Neural-network predictions for known or invented materials (not calculations)

We ran ML-r2SCAN on monoclinic Ba2In3Ru in No. 8 and found that its C11 is 55 GPa.